Within ML-r2SCAN+rVV10, Na2Cu4S3 [C2/m] is found to have a bulk elastic modulus of 56 GPa.

Within ML-DFT-r2SCAN, the (001) facet of Cs₄HCl₂F [No. 10] is found to have an ionization energy of 3.98 eV.

Within ML-r2SCAN with HSE06's shift, a-Ge-Te-Se-Al (31 at.% Te, 24 at.% Se and 7 at.% Al, balance Ge) (remark: a learned potential made the glass; this method failed a lab check) is found to have an estimated optical band gap Eg from the Tauc plot of 0.69 eV.

Within ML-r2SCAN+rVV10 with HSE06 band edges, single-layer tin diselenide on a copper(111) electrode (remark: this method failed a lab check) is found to have an n-type Schottky barrier of 0.02 eV.

Within ML-DFT-r2SCAN, amorphous Sn29Ge29W22Zn20 oxide (remark: a learned potential made the glass) is found to have a static relative permittivity εr of 11.1.

SrSO₄ [No. 63] (T/K = 300) was studied in ML-r2SCAN+U, where its lattice thermal conductivity without isotope scattering equals 3.12 W/(m K).

Within ML-DFT-r2SCAN, PtCo₃ZnLa₆ [No. 2] is found to have an estimated bandgap energy of 0.00 eV.

Within ML-DFT-r2SCAN, LiTa8C4Se8 [P2/m] is found to have a bulk elastic modulus of 59 GPa.